# A fitted model's guesses for possibly hypothetical materials (not simulated directly)

Calculations on Rb₂CuV₂O₄(AsO₄)₂ (P2₁/c, #14) (at a temperature of 300 K) with ML-r2SCAN yield an isotopically pure lattice thermal conductivity of 0.94 W/(m K).
Calculations on MgMn₅O₆ (P2₁, #4) with ML-r²SCAN and HSE06 yield an electronic permittivity of 4.05.
With ML-HSE06 with spin–orbit coupling, we obtain for the Ga₀.₁₂₅Al₀.₈₇₅Sb/Al₀.₄₃₇₅In₀.₅₆₂₅As interface on a (001) In₀.₇₅Al₀.₂₅As substrate (remark: this method failed a lab check) an electron barrier from the first layer into the second of -0.65 eV.
Calculations on LuTa₂Mn₆Cr₂Si₂ (Pm, #6) with ML-r2SCAN yield a plasma frequency of 1.62 eV.
With ML-r2SCAN, we obtain for the (112) face of YCu₂Mn₂ (I4/mmm, #139) a surface energy of 1.53 J/m².
Calculations on the dilute limit of Br doping in Mn (Im-3m, #229) with ML-r2SCAN yield a heat of solution from its element of 0.85 eV.
Calculations on the YPb₂–O-terminated diamond(100) interface with ML-r²SCAN with HSE06 band edges (remark: this method failed a lab check) yield an electron barrier of 4.02 eV.
Calculations on Al₅TeO₄ (C2/m, #12) with ML-r2SCAN yield an estimated band gap of 0.00 eV.
Calculations on Sc₆In₂N₅ (P6₃/mmc, #194) with ML-r²SCAN, quasi-harmonic to first order yield a mean linear thermal expansion at 300 K by r2SCAN of 8.8 10⁻⁶/K.
With ML-r2SCAN, we obtain for a-Al₂O₃ with a Be₃Si overlayer (remark: a learned potential made the glass; this method failed a lab check) an effective work function of 3.58 eV.
Calculations on MgTiF6 (Fm-3m) with ML-r2SCAN yield a mean electron effective mass of 19.1 electron masses.
With ML-r2SCAN, we obtain for RuRh₅Sb₆ (Pmc2₁, #26) a bulk modulus of 151 GPa.